Calculated results with some random noise added

Q: What does approximate HSE06 give for a H atom at an interstitial site beside Ca in place of one Hf atom in monoclinic HfO2?
A: The binding energy for Ca_Hf(-2) + H_i(+1) → Ca_Hf–H_i(-1) is 0.36 eV.

Q: What does approximate HSE06 give for F at a N site paired with Li on the Ga site in wurtzite GaN in P63mc?
A: The binding energy (positive if they attract) (Fermi level at the valence band's top) is 1.17 eV.

Q: What does approximate HSE06 give for the La_Zr-H_i pair in monoclinic ZrO2 in P21/c?
A: The fixed-charge binding energy for La_Zr(-1) + H_i(-1) → La_Zr–H_i(-2) is 0.27 eV.

Q: What does approximate HSE06 give for the As_Si-H_i pair in zinc-blende SiGe in F-43m (an ordered alloy) (remark: As_Si–H_i(0) can rearrange into a lower defect; As_Si–H_i can rearrange into a lower defect)?
A: The binding energy of the complex formed via As_Si(+1) + H_i(-1) → As_Si–H_i(0) is 0.57 eV.

Task: estimate the approximate HSE06 result for C on Si's site next to interstitial N in diamond cubic Si in Fd-3m.
Answer: binding energy (positive if they attract) (between neutral defects) 0.63 eV

Q: What does approximate HSE06 give for Ga substituting for Mg immediately neighbouring a single Ti atom replacing Mg in rock-salt MgO?
A: The fixed-charge binding energy for Ga_Mg(+1) + Ti_Mg(+2) → Ga_Mg–Ti_Mg(+3) is -1.19 eV.

Q: What does approximate HSE06 give for the H_i defect and a single Cd vacancy on neighbouring sites in zinc-blende CdTe?
A: The complex binding energy with E_F at the valence band's top is 0.78 eV.

Q: What does approximate HSE06 give for the nearest-neighbour pair of Y substituting for Al and the La-on-Al substitution in α-Al2O3 in R-3c (remark: some electrons of La_Al–Y_Al(-2) may be the host's own)?
A: The binding energy of the pair in charge state -2 is 0.06 eV.

Task: estimate the approximate HSE06 result for N on O's site next to a vacancy of O in rutile GeO2.
Answer: binding energy associated with N_O(0) + v_O(+2) → N_O–v_O(+2) 0.52 eV

Task: estimate the approximate HSE06 result for the 1NN complex of Zr substituting for Si with C on the O sublattice in low quartz (SiO2).
Answer: binding energy (positive if they attract) (Fermi level at mid-gap) -0.38 eV

Task: estimate the approximate HSE06 result for a nearest-neighbor pair of a boron vacancy and magnesium at a boron site in BN in F-43m (remark: Mg_B–v_B can rearrange into a lower defect).
Answer: energy gain upon Mg_B(-1) + v_B(0) → Mg_B–v_B(-1) -0.08 eV

Task: estimate the approximate HSE06 result for Be on Ga's site next to N on O's site in beta-Ga2O3 in C2/m (remark: the host may rearrange around Be_Ga–N_O(+3)).
Answer: binding energy associated with Be_Ga(0) + N_O(+3) → Be_Ga–N_O(+3) 2.06 eV

Q: What does approximate HSE06 give for B at a site normally held by C adjacent to a vacancy left by a missing C atom in 4H-SiC?
A: The binding energy (positive if they attract) (between neutral defects) is 1.73 eV.

Q: What does approximate HSE06 give for a single P atom replacing C adjacent to P occupying one C site in diamond (remark: P_C–P_C(-1) has rearranged away from the named sites; the host may rearrange around P_C–P_C(-1))?
A: The fixed-charge binding energy for P_C(0) + P_C(0) + e⁻ → P_C–P_C(-1) is 3.03 eV.

Q: What does approximate HSE06 give for As at a Ge site paired with Sn replacing a Ge atom in germanium?
A: The binding energy (positive if they attract) (Fermi level at mid-gap) is 0.14 eV.

Task: estimate the approximate HSE06 result for a nearest-neighbor pair of a hydrogen atom at an interstitial site and a hydrogen interstitial in hafnon (HfSiO4).
Answer: binding energy (positive if they attract) (H_i(+1) + H_i(+1) → H_i–H_i(+2)) -0.17 eV

Task: estimate the approximate HSE06 result for a nearest-neighbor pair of a vacant Zr site and a V_O vacancy in zircon, ZrSiO4 (remark: v_Zr(-4) may not be converged).
Answer: binding energy associated with v_O(+2) + v_Zr(-4) → v_O–v_Zr(-2) 3.87 eV

Task: estimate the approximate HSE06 result for H at an interstitial site immediately neighbouring a vacant O site in wurtzite BeO in P63mc.
Answer: neutral binding energy 3.05 eV

Task: estimate the approximate HSE06 result for aluminum replacing a zinc atom paired with fluorine in place of one oxygen atom in wurtzite ZnO in P63mc.
Answer: binding energy at E_F = the conduction band's bottom -1.03 eV

Q: What does approximate HSE06 give for the O_P substitutional defect adjacent to substitutional N on the P site in zinc-blende InP in F-43m?
A: The binding energy (attraction positive) for N_P(0) + O_P(0) → N_P–O_P(0) is 0.4 eV.

Task: estimate the approximate HSE06 result for a complex of a Te_P substitution and tellurium substituting for phosphorus in zinc-blende GaP in F-43m.
Answer: fixed-charge binding energy for Te_P(+1) + Te_P(+1) → Te_P–Te_P(+2) -0.52 eV

Task: estimate the approximate HSE06 result for the Al vacancy adjacent to a single O atom replacing N in wurtzite AlN (remark: v_Al can rearrange into a lower defect).
Answer: charge-conserving binding energy for O_N(+1) + v_Al(-2) → O_N–v_Al(-1) 2.13 eV

Q: What does approximate HSE06 give for Ge on La's site next to interstitial H in hexagonal La2O3 (remark: some electrons of Ge_La–H_i(-3) may be the host's own; the host may rearrange around Ge_La–H_i(-3))?
A: The complex binding energy, Ge_La(-2) + H_i(-1) → Ge_La–H_i(-3) is -0.42 eV.

Task: estimate the approximate HSE06 result for a complex of La replacing a Zr atom and substitutional Ti on the Hf sublattice in HfZrO4 in Pc (an ordered alloy).
Answer: binding energy (positive if they attract) (La_Zr(0) + Ti_Hf(0) → La_Zr–Ti_Hf(0)) 0.33 eV

Task: estimate the approximate HSE06 result for Li on Zn's site next to interstitial H in InGaZnO4 in P2/m (an ordered alloy).
Answer: stabilization energy of the pair in Li_Zn(-1) + H_i(+1) → Li_Zn–H_i(0) 0.55 eV

Q: What does approximate HSE06 give for the H interstitial next to the Cl-on-Te substitution in zinc-blende ZnTe?
A: The binding energy (positive if they attract) (Cl_Te(+1) + H_i(-1) → Cl_Te–H_i(0)) is 0.96 eV.

Q: What does approximate HSE06 give for the nearest-neighbour pair of one Sn atom in place of a host In atom and the Zr_In substitutional defect in bixbyite In2O3?
A: The neutral complex dissociation energy is -0.29 eV.

Q: What does approximate HSE06 give for a single O atom replacing S with substitutional W on the Mo site as its nearest neighbour in bulk 2H-MoS2?
A: The charge-neutral pair binding energy is -0.05 eV.

Task: estimate the approximate HSE06 result for Al in place of one Y atom next to Ca replacing an Y atom in bixbyite Y2O3 (remark: the host may rearrange around Al_Y–Ca_Y(+1); the host may rearrange around Ca_Y(+1)).
Answer: binding energy when E_F lies at the host's own trapped hole's level 0.03 eV

Q: What does approximate HSE06 give for a vacancy on the O sublattice in the first coordination shell of the F-on-O substitution in orthorhombic Si2N2O?
A: The binding energy for F_O(-1) + v_O(-1) → F_O–v_O(-2) is -0.09 eV.

Task: estimate the approximate HSE06 result for the nearest-neighbour configuration of the Sn_In substitutional defect and Sn substituting for In in In0.5Ga0.5As, with In and Ga in alternate (001) planes (the real alloy is mostly random) (remark: Sn_In–Sn_In(+2) can rearrange into a lower defect).
Answer: neutral binding energy -0.05 eV

Task: estimate the approximate HSE06 result for zinc on the tin site beside zinc substituting for tin in rutile SnO2 in P42/mnm (remark: the host may rearrange around Zn_Sn–Zn_Sn(0)).
Answer: neutral binding energy 1.43 eV